Within ML-DFT (r2SCAN), Sr2AtO6H (P1) (at 300 K) is found to have a lattice thermal conductivity κ$_{pure}$ of isotopically pure material of 1.84 W/mK.

Within ML-DFT (r2SCAN), orthorhombic K$_{2}$O$_{8}$P$_{2}$Te (No. 26) is found to have a direction-averaged phonon thermal conductivity of the isotopically pure crystal at room temperature from the Boltzmann transport equation with r2SCAN of 0.93 W/mK.

Within ML-r²SCAN+rVV10, Zn3Ga2S6 (R3) is found to have a direction-averaged phonon thermal conductivity of the isotopically pure crystal at room temperature from the Boltzmann transport equation with r2SCAN of 10.9 W/mK.

SrCaTa2O7 (C2/m) (at 300 K) was studied in ML-DFT (r2SCAN), where its lattice thermal conductivity κ$_{pure}$ of isotopically pure material equals 3.5 W/mK.

triclinic As$_{2}$Ir$_{2}$MgO$_{14}$S$_{2}$ (No. 2) (evaluated at temperature T = 300 K) was studied in ML-DFT (r2SCAN), where its lattice thermal conductivity κ$_{pure}$ of isotopically pure material equals 3.17 W/mK.

Within ML-DFT (r2SCAN), Y2Cu2O5 (Pnma) (at 300 K) is found to have a lattice thermal conductivity κ$_{pure}$ of isotopically pure material of 6.5 W/mK.

rhombohedral AlNaTe$_{2}$ (No. 155) was studied in ML-r²SCAN+rVV10, where its direction-averaged phonon thermal conductivity of the isotopically pure crystal at room temperature from the Boltzmann transport equation with r2SCAN equals 0.59 W/mK.

Within ML-DFT (r2SCAN), YMg2O2(PO4) (Pnma) (at 300 K) is found to have a lattice thermal conductivity κ$_{pure}$ of isotopically pure material of 3.6 W/mK.

Na3Sc2InS6 (I-4c2) was studied in ML-DFT (r2SCAN), where its direction-averaged phonon thermal conductivity of the isotopically pure crystal at room temperature from the Boltzmann transport equation with r2SCAN equals 2.37 W/mK.

rhombohedral NaO$_{12}$Sb$_{3}$Zn$_{4}$ (No. 146) (evaluated at temperature T = 300 K) was studied in ML-DFT (r2SCAN), where its lattice thermal conductivity κ$_{pure}$ of isotopically pure material equals 5.8 W/mK.

tetragonal AlAs$_{3}$Zn$_{3}$ (No. 119) (evaluated at temperature T = 300 K) was studied in ML-r²SCAN+rVV10, where its lattice thermal conductivity κ$_{pure}$ of isotopically pure material equals 3.12 W/mK.

Within ML-r²SCAN+U, monoclinic KO$_{8}$S$_{2}$V (No. 12) (evaluated at temperature T = 300 K) is found to have a lattice thermal conductivity κ$_{pure}$ of isotopically pure material of 1.57 W/mK.